Estimated by a model fitted to DFT

Compound, Method, Remark, Work of separation [J/m²]
copper(I) bromide (110) (F-43m) with a rubidium auride (110) (Pm-3m) overlayer, surrogate r2SCAN+rVV10, -, 0.48
bismuth oxide (10-1) (P21/c) with a cobalt digermanide (201) (Cmce) overlayer, surrogate r2SCAN+rVV10, this method failed a lab check: work of separation, 0.5
Pm-3m AuZn(110) on P-3m1 Er2O2Se(01-11), surrogate r2SCAN+rVV10, this method failed a lab check: work of separation, 0.97
Cmcm Al2TiO5(010) on P-31m CaSb2O6(10-11), surrogate r2SCAN+rVV10, -, 1.15
Ru2B3(10-10) (P63/mmc) with an erbium antimonide (100) (Fm-3m) overlayer, surrogate r2SCAN+rVV10, -, 2.32
Pm-3m HoHg(111) on Pm-3m ErMg(111), surrogate r2SCAN+rVV10, -, 2.83
strontium orthovanadate (0001) (R-3m) with an indium fluoride (0001) (R-3c) overlayer, surrogate r2SCAN+rVV10, -, 0.63
copper(111) (Fm-3m) with a ScPd3(111) (Pm-3m) overlayer, surrogate r2SCAN+rVV10, -, 3.35